Rough figures, taken from calculations and perturbed at random

crystal  space group  case  theory  remark  result
zinc-blende CdTe  -  diffusing W interstitials with charge +1, unpaired electrons: 3  approximate r2SCAN  The search reached its limit of time before it had tried every likely hop, so a lower path is likelier than usual; If the spin changes on the way, to 5 unpaired electrons, the barrier in r2SCAN could be as low as 0.75 eV  migration barrier (in all three dimensions) 0.82 eV
ZrO2  -  Ge_Zr bound to a nearest-neighbour Zr vacancy [-4], monoclinic  approximate r2SCAN  -  long-range migration barrier (along [0 0 1]) 2.86 eV
InP  F-43m  zirconium migration by the interstitial mechanism, zinc-blende, charge +4  approximate HSE06  -  long-range migration barrier (in all three dimensions) 2.26 eV
Rh  Fm-3m  Ge migration by the vacancy mechanism, fcc, on Rh's site, paired with a vacancy of Rh  approximate r2SCAN  -  hopping barrier for long-range diffusion (in all three dimensions) 1.13 eV
HfO2  Pca21  Ta_int in the +2 charge state, polar orthorhombic, unpaired electrons: 1  approximate r2SCAN  r2SCAN's barrier changed by +0.33 eV from the smaller supercell to the larger, so it may not be converged in the cell's size  rate-limiting migration barrier (along [0 0 1]) 2.03 eV
bulk 2H-WSe2  -  interstitial vanadium diffusion, q=+2, unpaired electrons: 3  approximate r2SCAN  r2SCAN's barrier changed by -0.15 eV from the smaller supercell to the larger, so it may not be converged in the cell's size; In r2SCAN, at the lowest form or the saddle, the supercell's whole layers have slid past each other by 0.3 Å, which one atom in a real crystal can't cause, so the real barrier may differ  migration barrier (within the (0 0 1) plane) 1.56 eV
TiO2  -  interstitial N [+3], anatase  approximate HSE06  -  migration energy (in all three dimensions) 1.84 eV
Si  Fd-3m  N_Si–V_Si pair carrying total charge -1, diamond-cubic, unpaired electrons: 2  approximate r2SCAN  -  hopping barrier for long-range diffusion (in all three dimensions) 2.75 eV
cuprite Cu2O  -  Mo on interstitial sites carrying total charge +2  approximate r2SCAN  The search reached its limit of time before it had tried every likely hop, so a lower path is likelier than usual  hopping barrier for long-range diffusion (in all three dimensions) 1.25 eV
Sc2O3  Ia-3  Zn substituting Sc and migrating via a Sc vacancy [-4], bixbyite  approximate r2SCAN  The guest and the vacancy have formal charges of one sign, so they may repel, and be kept together only by the definition  migration energy (in all three dimensions) 2.25 eV
GaN  P63mc  interstitial fluorine diffusion, wurtzite, charge -1  approximate HSE06  -  migration enthalpy (along [0 0 1]) 2.35 eV
ZnTe  F-43m  Si_int in charge state +2, zinc-blende  approximate HSE06  -  energy barrier for diffusion (excluding formation) (in all three dimensions) 1.04 eV